Machine-learning estimates, not calculations

{"compound": "Bi(0001)/LaInO₃(100)", "method": "estimated r2SCAN+rVV10", "remark": "this method failed a lab check: a work of adhesion's change between two substrates", "work of separation W_sep [J/m^2]": 0.5}
{"compound": "fcc Cu(100) on a cubic ScB₁₂(111) substrate", "method": "estimated r2SCAN+rVV10", "work of separation W_sep [J/m^2]": 4.16}
{"compound": "MoSi2-type TaNi₂(001) on a tetragonal CuInS₂(110) substrate", "method": "estimated r2SCAN+rVV10", "remark": "this method failed a lab check: work of separation", "work of separation W_sep [J/m^2]": 2.32}
{"compound": "Ni(001) on MgWO4(−111) (wolframite structure)", "method": "estimated r2SCAN+rVV10", "remark": "this method failed a lab check: a work of adhesion's change between two substrates", "work of separation W_sep [J/m^2]": 1.34}
{"compound": "hexagonal MgB₂(10-11) on an orthorhombic Ba₃P₄(100) substrate", "method": "estimated r2SCAN+rVV10", "remark": "this method failed a lab check: work of separation", "work of separation W_sep [J/m^2]": 1.29}
{"compound": "cubic BaNbO₃(100) on a L12 VIr₃(100) substrate", "method": "estimated r2SCAN+rVV10", "work of separation W_sep [J/m^2]": 3.14}
{"compound": "P6/mmm YCo5(11-21) on Pnma Cr3C2(001)", "method": "estimated r2SCAN+rVV10", "work of separation W_sep [J/m^2]": 4.1}
{"compound": "bcc W(100) on a TiSi₂(010) (Cmcm) substrate", "method": "estimated r2SCAN+rVV10", "work of separation W_sep [J/m^2]": 5.13}
{"compound": "fcc Cu(110) on a β-W(100) substrate", "method": "estimated r2SCAN+rVV10", "work of separation W_sep [J/m^2]": 4.48}
{"compound": "trirutile Bi₂MgO₆(110) on a tetragonal BaTe₂(112) substrate", "method": "estimated r2SCAN+rVV10", "work of separation W_sep [J/m^2]": 1.73}
{"compound": "orthorhombic AlGaN₂(100) [wurtzite (11-20)] on a cubic CdF₂(111) substrate", "method": "estimated r2SCAN+rVV10", "work of separation W_sep [J/m^2]": 2.07}
{"compound": "CuPd(110)/BeO(10−10)", "method": "estimated r2SCAN+rVV10", "remark": "this method failed a lab check: a work of adhesion's change between two substrates", "work of separation W_sep [J/m^2]": 0.91}
{"compound": "orthorhombic Zr₃AlN(001) on a β′-TaRu(101) substrate", "method": "estimated r2SCAN+rVV10", "work of separation W_sep [J/m^2]": 3.74}
{"compound": "hexagonal NiSb(10-11) on an orthorhombic FeAl₃Si₂(100) substrate", "method": "estimated r2SCAN+rVV10", "work of separation W_sep [J/m^2]": 2.56}
{"compound": "orthorhombic Pd₃Te₂(010) on a hexagonal TiSe(10-10) substrate", "method": "estimated r2SCAN+rVV10", "work of separation W_sep [J/m^2]": 1.45}
{"compound": "tetragonal Zr₂Si(001) on a cubic RhSi(100) substrate", "method": "estimated r2SCAN+rVV10", "work of separation W_sep [J/m^2]": 4.12}